Please note that all values here are machine-learned estimates of the indicated method's results, not actual calculations or measurements. Some random noise has been added.

Here the association energy for neutral defects (positive means attraction) for the Se_Ge–P_Ge complex in zincblende Si0.5Ge0.5 (an ordered alloy) is given by ML-HSE as 0.11 eV.
We consider the GeIn3V complex in Si-I, for which the ML-HSE overall cluster binding energy (all species neutral, positive when more stable than the fully separated parts) is about 5.23 eV.
Within the ML-HSE approximation, the binding energy of the complex for neutral pair from neutral constituents (positive if bound) for interstitial H next to interstitial Li in zinc-blende SiGe (F-43m, an ordered alloy) takes the value 0.7 eV.
Next is Re on Ge's site next to Y on Si's site in zinc-blende SiGe (F-43m, an ordered alloy), where ML-HSE puts the binding energy (neutral pair from neutral constituents, positive if bound) at 1.7 eV.
Based on ML-HSE, the binding energy (positive if they attract) (between neutral defects) for Li on Ge's site next to Mn on Ge's site in zinc-blende SiGe (F-43m, an ordered alloy) is estimated at 0.94 eV.
We report the ML-HSE pairing energy for neutral defects (positive if bound) for Mo on Si's site next to interstitial Ti in diamond cubic Si (Fd-3m) as 2.4 eV.
This section concerns a chromium–copper defect pair (Crᵢ–Cuᵢ) in zinc-blende Si₀.₅Ge₀.₅ (ordered alloy phase), whose pair binding energy (positive means attraction) for neutral pair from neutral constituents in ML-HSE is about 0.7 eV.
In the ML-HSE description of the Fe$_{\mathrm{Si}}$–H$_{\mathrm{Si}}$ complex in Si, the association energy (neutral pair from neutral constituents, energy released on pairing) is 2.1 eV.
If ML-HSE is used for a complex of one vacancy and three Ge and one P on adjoining lattice sites in diamond cubic elemental silicon, the resulting cluster binding energy (isolated neutral vacancy and dopants minus the neutral cluster) is 3.1 eV.
As for the Te_{Si}–Zr_{Si} center in Si-I, the binding energy (positive if they attract) (between neutral defects) with ML-HSE comes out at about 1.74 eV.
Question: For α-Ge containing a single F interstitial attached to a monovacancy with four Se substituted in its first shell, what is the trapping energy (energy released when the neutral cluster binds one more neutral interstitial) in ML-HSE? Answer: 1.21 eV.
